{"compound": "LaCu₂Al₂ intermetallic", "space_group": "I4/mmm", "method": "ML-r²SCAN", "G [GPa]": 41.2}
{"compound": "NbCoIr2", "space_group": "Cmcm", "method": "ML-r²SCAN", "G [GPa]": 145}
{"compound": "H14C15NO7", "space_group": "P6422", "method": "ML-r2SCAN+rVV10", "G [GPa]": 7.0}
{"compound": "SrCoPt intermetallic", "space_group": "Imma", "method": "ML-r²SCAN", "G [GPa]": 39.9}
{"compound": "Co₂₇Ni₆Sn₄Pt₂ intermetallic", "space_group": "R3̄", "method": "ML-r²SCAN", "G [GPa]": 69}
{"compound": "ZrY2Cu", "space_group": "I4/mmm", "method": "ML-r²SCAN", "G [GPa]": 32.9}
{"compound": "scandium beryllium carbide (Sc₂Be₅C₄)", "space_group": "P6₃/mmc", "method": "ML-r²SCAN", "G [GPa]": 183}
{"compound": "GeNTa₃", "space_group": "P4̄2₁m", "method": "ML-GGA-PBEsol", "G [GPa]": 97}
{"compound": "Sr₃(PO₄)₂ (strontium orthophosphate)", "space_group": "C2/c", "method": "ML-r²SCAN", "G [GPa]": 37.4}
{"compound": "GdAl22O34", "space_group": "P-1", "method": "ML-r²SCAN", "G [GPa]": 108}
{"compound": "AlInLa₂Mg₂Sc₂", "space_group": "Fmm2", "method": "ML-r²SCAN", "G [GPa]": 29.0}
{"compound": "Mn3Sb2Pd2Rh", "space_group": "I4/mmm", "method": "ML-r²SCAN", "G [GPa]": 32.9}